Machine-learning estimates, not calculations

Q: What does ML-r2SCAN+rVV10 give for CuAu(101) on MoN-ended MoN(11−20) (δ-MoN structure) (remark: this method has passed no lab check, and failed one on pairs that react)?
A: The interfacial work of separation is 2.8 J/m².

Task: estimate the ML-r2SCAN+rVV10 result for the cubic YB6 (110)/orthorhombic SrHfO3 (001) interface (remark: this method failed a lab check: work of separation).
Answer: interfacial work of separation 2.2 J/m²

Task: estimate the ML-r2SCAN+rVV10 result for the tetragonal SeO2 (100)/tetragonal AgGaS2 (110) interface.
Answer: interfacial work of separation 0.4 J/m²

Task: estimate the ML-r2SCAN+rVV10 result for the orthorhombic Ga (100)/cubic Nb3Sn (111) interface.
Answer: interfacial work of separation 3.3 J/m²

Q: What does ML-r2SCAN+rVV10 give for the cubic Pt (100)/tetragonal Si3Ge (210) [diamond structure (310)] interface (remark: this method failed a lab check: work of separation)?
A: The interfacial work of separation is 4.7 J/m².

Q: What does ML-r2SCAN+rVV10 give for the orthorhombic WTe2 (001)/tetragonal Co2B (211) interface?
A: The interfacial work of separation is 1.3 J/m².

Q: What does ML-r2SCAN+rVV10 give for I4/m Ti5Se4(110) on I4/mmm In(001)?
A: The interfacial work of separation is 0.8 J/m².

Task: estimate the ML-r2SCAN+rVV10 result for Fm-3m InTe(100) on P4/nmm LaCuOS(001) (remark: this method failed a lab check: work of separation).
Answer: interfacial work of separation 1 J/m²

Task: estimate the ML-r2SCAN+rVV10 result for the cubic Pd (100)/rhombohedral MgPSe3 (0001) interface (remark: this method failed a lab check: work of separation).
Answer: interfacial work of separation 1.4 J/m²

Q: What does ML-r2SCAN+rVV10 give for the monoclinic Nb2O5 (100)/SiO2 (101) [P41212] interface?
A: The interfacial work of separation is 2.6 J/m².

Task: estimate the ML-r2SCAN+rVV10 result for the cubic PrPt2 (110)/cubic Ir (110) interface.
Answer: interfacial work of separation 4.7 J/m²

Q: What does ML-r2SCAN+rVV10 give for the hexagonal Tc (10-10)/trigonal Hf2N2S (01-11) interface (remark: this method failed a lab check: work of separation)?
A: The interfacial work of separation is 2.6 J/m².

Q: What does ML-r2SCAN+rVV10 give for the orthorhombic SrCaSi (001)/tetragonal SnO2 (100) interface?
A: The interfacial work of separation is 2.2 J/m².

Q: What does ML-r2SCAN+rVV10 give for the hexagonal NbAu2 (11-20)/cubic TaC (100) interface?
A: The interfacial work of separation is 2.7 J/m².

Task: estimate the ML-r2SCAN+rVV10 result for the interface between Re (0001) and C49-type TiSi2 (111) (remark: this method has passed no lab check, and failed one on pairs that react).
Answer: interfacial work of separation 4 J/m²

Q: What does ML-r2SCAN+rVV10 give for the hexagonal Pd2Si (10-10)/cubic VTc (110) interface?
A: The interfacial work of separation is 4.1 J/m².